Estimated by a model fitted to DFT

With ML-predicted r²SCAN+rVV10, we obtain for HfSiS(001) (P4/nmm) covered by Rh(110) (Fm-3m) a work per unit area to separate the interface into two free surfaces of 2.08 J/m².
Calculations on ZnS(0001)A (P6_3mc) covered by Nd2O3(0001) (P-3m1) with ML-predicted r²SCAN+rVV10 yield a work per unit area to separate the interface into two free surfaces of 0.96 J/m².